Estimated by a model fitted to DFT

Calculations on orthorhombic Nb5B6(010)/monoclinic TiS3(10-1) with ML-predicted r2SCAN+rVV10 (remark: this method failed a lab check: work of separation) yield an ideal work of separation of 4 J/m2.
Calculations on hexagonal Hf2S(10-12)/orthorhombic BiF3(010) with ML-predicted r2SCAN+rVV10 (remark: this method failed a lab check: work of separation) yield an ideal work of separation of 2.6 J/m2.